# Approximate values from a learned model for materials that may not exist (not calculations)

ML-HSE run on ZnTe (R3m), (11-20) surface, from the bulk band edges finished: ionization energy = 5.60 eV
ML-r2SCAN+U run on Mn2V2O7 (C2/m), (111) surface, from the bulk band edges finished: ionization energy = 6.41 eV
ML-r²SCAN run on dibarium silicate (001) (P21/c, no. 14), from the bulk band edges finished: ionization energy = 4.12 eV
ML-r²SCAN run on Cs12Cu12Bi7SbS24 (Pc), (100) surface, from the bulk band edges finished: ionization energy = 3.37 eV
ML-HSE run on CsPSeS2 (001) (Immm, no. 71), from the bulk band edges finished: ionization energy = 5.48 eV
ML-r²SCAN run on SrTcO3 (110) (C2/c, no. 15), from the bulk band edges finished: ionization energy = 4.02 eV
ML-r²SCAN run on Pr3NbO4Cl6 (P63/m), (10-10) surface, from the bulk band edges (remark: 4f levels left out) finished: ionization energy = 8.67 eV
ML-r2SCAN+U run on TaCrFeSbO8 (010) (P21/c, no. 14), from the bulk band edges finished: ionization energy = 6.96 eV
ML-HSE run on praseodymium vanadate (100) (I41/amd, no. 141), from the bulk band edges (remark: 4f levels left out) finished: ionization energy = 8.51 eV
ML-r2SCAN+rVV10 run on zinc tin diphosphide (118) (P-4m2, no. 115), from the bulk band edges finished: ionization energy = 5.25 eV
ML-HSE run on KRbCuCl2F2 (P-6m2), (10-12) surface, from the bulk band edges finished: ionization energy = 7.21 eV
ML-HSE run on Sr2Bi2O2S3 (010) (C2/m, no. 12), from the bulk band edges finished: ionization energy = 4.93 eV
ML-HSE run on La3CuO2Se3 (Pnma), (100) surface, from the bulk band edges finished: ionization energy = 4.94 eV
ML-r²SCAN run on K3AsO4 (100) (Pnma, no. 62), from the bulk band edges finished: ionization energy = 5.09 eV
ML-HSE run on Er2TlSe2F3 (101) (P4/nmm, no. 129), from the bulk band edges (remark: 4f levels left out) finished: ionization energy = 4.92 eV
ML-HSE run on CsAg3Se2 (112) (C2/m, no. 12), from the bulk band edges finished: ionization energy = 4.82 eV
ML-HSE run on Ba2InAsTe2 (Pnma), (100) surface, from the bulk band edges finished: ionization energy = 4.36 eV
ML-r²SCAN run on YPtO4 (001) (P2/c, no. 13), from the bulk band edges finished: ionization energy = 6.29 eV
ML-HSE run on Ge6Se3SO2 (010) (P1, no. 1), from the bulk band edges finished: ionization energy = 5.21 eV
ML-HSE run on Cu3MgO4 (P-43n), (110) surface, from the bulk band edges finished: ionization energy = 6.40 eV
ML-r2SCAN+rVV10 run on SmFeO3 (Pnma), (011) surface, from the bulk band edges (remark: 4f levels left out) finished: ionization energy = 5.25 eV
ML-HSE run on Mg3Al4Cd7P4Se10 (201) (Cmce, no. 64), from the bulk band edges finished: ionization energy = 6.15 eV
ML-HSE run on magnesium telluride (11-20) (P6422, no. 181), from the bulk band edges finished: ionization energy = 5.72 eV
ML-HSE run on BiSc3O6 (100) (P212121, no. 19), from the bulk band edges finished: ionization energy = 5.67 eV
ML-r²SCAN run on Li2MgSnSe4 (201) (P212121, no. 19), from the bulk band edges finished: ionization energy = 6.28 eV
ML-HSE run on ZrPtSn (100) (F-43m, no. 216), from the bulk band edges finished: ionization energy = 4.79 eV
ML-r²SCAN run on Ca6HgP8S2 (110) (Pna21, no. 33), from the bulk band edges finished: ionization energy = 4.39 eV
ML-r²SCAN run on Ag2In2CS6 (110) (Cc, no. 9), from the bulk band edges finished: ionization energy = 5.99 eV
ML-r²SCAN run on cadmium tetraphosphide (001) (P21/c, no. 14), from the bulk band edges finished: ionization energy = 4.44 eV
ML-r²SCAN run on Sr5(PO4)3F (P63/m), (10-10) surface, from the bulk band edges finished: ionization energy = 6.26 eV
ML-HSE run on La3InS6 (010) (Pnnm, no. 58), from the bulk band edges finished: ionization energy = 6.14 eV
ML-r2SCAN+rVV10 run on C16H38N4O4 (010) (P-1, no. 2), from the bulk band edges finished: ionization energy = 5.51 eV